| crystal | space group | system | functional | remark | result |
|---|---|---|---|---|---|
| tetragonal BaNbGa₄O | No. 129 | (001)-oriented surface | ML-r²SCAN | - | workfunction 1.61 eV |
| LuMg (110) [Pm3̄m] deposited on GaN (110) [F4̄3m] | - | - | ML-r²SCAN+rVV10 | this method failed a lab check | work of separation per unit area 2.95 J/m2 |
| CaO (100) [Fm3̄m]/SrF₂ (110) [Fm3̄m] junction | - | - | ML-r²SCAN+rVV10 with HSE06 band edges | - | VBO (film relative to the substrate) 3.83 eV |
| Ba3YPtRuO9 | C2/m | - | ML-DD-RSH-CAM with spin-orbit coupling | - | predicted electronic band gap 2.87 eV |